# Approximate values from a learned model for materials that may not exist

compound, symmetry, case, functional, remark, trap level Et − Ev (+/0) [eV]
Nb3OCl7, #156, chlorine-site vacancy (V(Cl)), ML-HSE06 hybrid DFT, further charges may be stable, 1.09